Surrogate-model predictions

Within ML-r²SCAN+rVV10, cubic zirconia(110) on gallium phosphate (10-10) is found to have an interfacial work of separation of 0.89 J m-2.

Within ML-r²SCAN+rVV10, P4/mbm V3B2(110) on Pnma PrScO3(001) (remark: this method failed a lab check: work of separation) is found to have an interfacial work of separation of 2.59 J m-2.

gold(100) on Ti4O5(101) was studied in ML-r²SCAN+rVV10, where its interfacial work of separation equals 3.11 J m-2.

Within ML-r²SCAN+rVV10, Nb3Pt(110) on FeAl6(100) is found to have an interfacial work of separation of 4.3 J m-2.

Ti6O(0001) on gallium phosphide (111)A was studied in ML-r²SCAN+rVV10 (remark: this method failed a lab check: work of separation), where its interfacial work of separation equals 3.01 J m-2.

Within ML-r²SCAN+rVV10, TmAu(100) on barium hydride bromide (001) (remark: this method failed a lab check: work of separation) is found to have an interfacial work of separation of 0.62 J m-2.

TiGa3(112) on LaMg(110) was studied in ML-r²SCAN+rVV10, where its interfacial work of separation equals 2.24 J m-2.

P-62m Pd2Ge(10-10) on Ibam Ba2ZnBi2(011) was studied in ML-r²SCAN+rVV10 (remark: this method failed a lab check: work of separation), where its interfacial work of separation equals 1.76 J m-2.

R-3m KNdTe2(0001) on R-3m RbSmO2(10-14) was studied in ML-r²SCAN+rVV10, where its interfacial work of separation equals 0.4 J m-2.

technetium(10-11) on bismuth oxyselenide (112) was studied in ML-r²SCAN+rVV10 (remark: this method failed a lab check: work of separation), where its interfacial work of separation equals 2.46 J m-2.

Within ML-r²SCAN+rVV10, nickel oxide (100) on SrCuAs(10-10) is found to have an interfacial work of separation of 1.05 J m-2.

Within ML-r²SCAN+rVV10, R-3m LiRhO2(10-14) on F-43m CdS(100) is found to have an interfacial work of separation of 1.12 J m-2.

Within ML-r²SCAN+rVV10, LaMg(100) on SrGa4(112) is found to have an interfacial work of separation of 1.79 J m-2.

HfRu(100) on nickel carbide (10-14) was studied in ML-r²SCAN+rVV10, where its interfacial work of separation equals 5.3 J m-2.

Within ML-r²SCAN+rVV10, tin(101) on Hf3Te2(001) is found to have an interfacial work of separation of 0.42 J m-2.

Within ML-r²SCAN+rVV10, silicon ditelluride (0001) on Ca4As2O(001) (remark: this method failed a lab check: work of separation) is found to have an interfacial work of separation of 0.62 J m-2.